MgWB₄(010) (Immm) / ML-DFT (r2SCAN) / WF: 4.19 eV
amorphous 59.6Y₂O₃-23.9La₂O₃-16.5SrO (mol%) / ML-DFT (r2SCAN) (remark: a learned potential made the glass) / static relative permittivity εr: 19.6